Rough figures, taken from calculations and perturbed at random.

Approximate r²SCAN puts the ΔEm ([1 0 1] direction) for Sn hopping between interstitial positions in monoclinic hafnium oxide (charge state 0) at about 2.46 eV.
The approximate r²SCAN migration barrier in all three dimensions for diffusion of Ni-site Pt via Ni vacancies in fluorite-type nickel disilicide (remark: In r2SCAN the search met a form with two or more host atoms on other elements' sites, 3.0 eV under the path's top; The r2SCAN search in 96 sites also met a path whose top is at only about 2.9 eV) is about 3.50 eV.
Turning to Sb hopping between interstitial positions in β-gallium oxide (charge state +5) (remark: r2SCAN's barrier changed by +0.42 eV from the smaller supercell to the larger, so it may not be converged in the cell's size; In r2SCAN a form with the displaced host atom further from the guest, or the host further rearranged, lies up to 0.7 eV below the lowest compact form; The r2SCAN search in 90 sites also met a path whose top is at only about 1.3 eV), the approximate r²SCAN ΔEm ([0 0 1] direction) amounts to 1.95 eV.
Note that the approximate r²SCAN migration barrier within the (1 0 0) plane for diffusion of O-site Cl via O vacancies in monoclinic zirconia (charge state +3) is about 1.74 eV.
The approximate r²SCAN data give the migration barrier in all three dimensions for diffusion of Zr-site Zn via Zr vacancies in rock-salt zirconium nitride (remark: The lowest form has the vacancy as far from the guest as the definition allows, so they may repel, and be kept together only by the definition) as about 3.14 eV.
Approximate r²SCAN migration barrier in all three dimensions for diffusion of O-site Cl via O vacancies in rutile titanium dioxide (charge state +3): 1.71 eV.
When Li hopping between interstitial positions in monoclinic zirconia (charge state +1) is treated with approximate r²SCAN, the migration barrier within the (1 0 0) plane is 0.86 eV.
Next is C hopping between interstitial positions in wurtzite beryllium oxide (charge state -2), where approximate HSE puts the migration barrier in all three dimensions at 1.3 eV.
Note that the approximate r²SCAN ΔEm ([0 1 0] direction) for Ni migration by the interstitial mechanism in Ga2O3 (C2/m, β-phase, charge +2, unpaired electrons: 2) is about 0.08 eV.
Approximate HSE migration barrier in all three dimensions for Be hopping between interstitial positions in zinc-blende boron arsenide (charge state +2): 0.78 eV.
According to approximate HSE, the migration barrier in all three dimensions for diffusion of Si-site C via Si vacancies in silicon (charge state 0, unpaired electrons: 2) (remark: If the spin changes on the way, to 0 unpaired electrons, the barrier in r2SCAN could be as low as 2.46 eV; If the spin changes on the way, to 0 unpaired electrons, the barrier in HSE06 could be as low as 2.37 eV) equals about 2.69 eV.
For Si hopping between interstitial positions in zinc-blende ZnS (charge state 0) (remark: At the highest saddle the closed shell isn't the lowest electronic state), the migration barrier in all three dimensions expected from approximate r²SCAN is 0.78 eV.
Using approximate r²SCAN, we find that the migration barrier in all three dimensions for Cu migration by the interstitial mechanism in SrTiO3 (I4/mcm, tetragonal, charge +2, unpaired electrons: 1) is about 2.16 eV.
Here the ΔEm ([1 0 0] direction) for Fe hopping between interstitial positions in ordered ferroelectric Hf₀.₅Zr₀.₅O₂ (charge state 0, unpaired electrons: 2) is given by approximate HSE as 1.90 eV.
Approximate r²SCAN migration barrier in all three dimensions for Au migration by the interstitial mechanism in HfO2 (P21/c, monoclinic, charge +3): 3.77 eV.
The approximate HSE prediction for the migration barrier within the (0 0 1) plane of diffusion of O-site N via O vacancies in wurtzite beryllium oxide (charge state -1) (remark: At the highest saddle the closed shell isn't the lowest electronic state) is 5.95 eV.
When diffusion of O-site F via O vacancies in zinc oxide (charge state +1) is treated with approximate HSE, the migration barrier within the (0 0 1) plane is 2.3 eV.
If you need the ΔEm ([0 0 1] direction) for Mn hopping between interstitial positions in β-silicon nitride (charge state +2, unpaired electrons: 5), approximate r²SCAN gives 0.3 eV.
